1. YAu/diamond (001): ML-DFT (r2SCAN) interface energy 3.22 J/m²
2. Pa₃La₆Te₂Se [C2/m, no. 12]: ML-r²SCAN+rVV10 shear modulus 27.2 GPa
3. Hf₄KNaSb₄ON [P4/mmm, no. 123]: ML-DFT (r2SCAN) bulk modulus 49.7 GPa
4. CaYO [Cmce, no. 64], neutral calcium vacancy, Ca-rich: ML-DFT (r2SCAN) formation energy 1.71 eV
5. MoNa₄Se₅ [I4, no. 79]: ML-DFT (r2SCAN) electronic permittivity by r2SCAN 8.6
6. C₂₀H₁₀Br₂N₂ [C2/c, no. 15]: ML-r²SCAN+rVV10 electron effective mass 4.0 electron masses
7. In₂Fr₂As₂O [C2/m, no. 12]: ML-r²SCAN+rVV10 hole mass 0.98 m_e
8. TlCuZrS3 [Cmcm], (130) surface: ML-DFT (r2SCAN) surface energy 0.38 J/m²
9. TiAl (101) in contact with antifluorite-structured Li₂O (110): ML-r²SCAN+rVV10 with HSE06 band edges electron barrier 2.71 eV
10. AuCu₃₆Zn₃Ca₂Sr₆ [Immm, no. 71]: ML-DFT (r2SCAN) bulk modulus 86 GPa
11. MoPt₂Si₃/4H-SiC (0001): ML-r²SCAN with HSE06 band edges (remark: this method failed a lab check) electron barrier 1.67 eV
12. Si3Sn3Bi4Sb2Te6 [I-4c2], (001) surface: ML-r²SCAN+rVV10 surface energy 0.24 J/m²